Estimated by a model fitted to DFT

trigonal Pr2O2S (0001) covered by orthorhombic Ti9Se2 (100); estimated r²SCAN+rVV10 (remark: this method failed a lab check: work of separation); work of separation per unit area: 1.81 J/m²
anti-ThCr2Si2-type Gd2BiO2 (103) covered by tetragonal MnIr (112); estimated r²SCAN+rVV10; work of separation per unit area: 2.21 J/m²
hexagonal Ru (0001) covered by hexagonal NiSb (0001); estimated r²SCAN+rVV10; work of separation per unit area: 3.84 J/m²
hexagonal PdTe (0001) covered by Co2Si-type Ni2Ge (101); estimated r²SCAN+rVV10; work of separation per unit area: 2.44 J/m²
cubic K2SiF6 (110) covered by cubic MgPd (110); estimated r²SCAN+rVV10 (remark: this method failed a lab check: work of separation); work of separation per unit area: 0.36 J/m²
rhombohedral CaGa2As2 (11-20) covered by B3 AlSb (100); estimated r²SCAN+rVV10; work of separation per unit area: 1.02 J/m²
Pm-3m ZrIr3(100) on I4mm Pb2ZrTiO6(100) [perovskite (110)]; estimated r²SCAN+rVV10 (remark: this method failed a lab check: work of separation); work of separation per unit area: 2.54 J/m²
Immm Ti3B4(001) on R-3m SrCN2(11-20); estimated r²SCAN+rVV10 (remark: this method failed a lab check: work of separation); work of separation per unit area: 1.22 J/m²
tetragonal AlInP2 (112) [zincblende (110)] covered by tetragonal BaSrTi2O6 (110) [perovskite (100)]; estimated r²SCAN+rVV10; work of separation per unit area: 0.97 J/m²
defect chalcopyrite ZnIn2Te4 (001) covered by B1 HoS (100); estimated r²SCAN+rVV10 (remark: this method failed a lab check: work of separation); work of separation per unit area: 0.91 J/m²
pyrochlore La2Sn2O7 (100) covered by orthorhombic MoO3 (100); estimated r²SCAN+rVV10; work of separation per unit area: 0.79 J/m²
antifluorite Na2O (110) covered by cubic ZrRu (100); estimated r²SCAN+rVV10 (remark: this method failed a lab check: work of separation); work of separation per unit area: 1.97 J/m²
trigonal CaCd2Sb2 (0001) covered by B2 PrCd (100); estimated r²SCAN+rVV10 (remark: this method failed a lab check: work of separation); work of separation per unit area: 1.71 J/m²
cubic GaAs (100) covered by cubic VN (100); estimated r²SCAN+rVV10 (remark: this method failed a lab check: work of separation); work of separation per unit area: 1.18 J/m²
antifluorite Rh2P (100) covered by tetragonal Zr3Te (100); estimated r²SCAN+rVV10; work of separation per unit area: 4.26 J/m²
Nb (110) bonded to BiOCl (001) (matlockite structure); estimated r²SCAN+rVV10 (remark: this method failed a lab check: a work of adhesion's change between two substrates); interface separation energy: 1.2 J/m²